- Ag5Au5Zn2 in C2/m: ML-r2SCAN meta-GGA imaginary part of the dielectric constant due to interband transitions at 1.25 eV 13
- In7Ta2Zn3 in #69: ML-r2SCAN meta-GGA imaginary part of the dielectric constant due to interband transitions at 1.25 eV 40